Machine-learning estimates, not calculations

{"formula": "wurtzite AlN", "sg": "P63mc", "case": "pair made of Fe substituting for Al and a H interstitial defect (Fe_Al–H_i)", "xc": "estimated HSE06 hybrid DFT", "remark": "shallow levels aren't counted", "transition level above valence band (0/-1) [eV]": 4.17}